# Values estimated by a neural network for real and hypothetical materials (not calculations)

## BaCuCoF7 (Pnma), at 300 kelvin
ML-r2SCAN+U results
frequency below which heat is carried (90%): 214 cm-1

## PbScInBr6 (P312)
ML-r2SCAN+rVV10 shifted to the HSE06 gap results
birefringence at 589 nm: 0.073

## Li3Sc2B3O20 (P-1)
ML-r2SCAN meta-GGA results
cohesive energy: 4.82 eV/atom

## Fe3O(HPO4)2(OH)3 (Cm)
ML-r2SCAN+U+rVV10 results
lead of parallel spins over the best other order: -84 meV per magnetic atom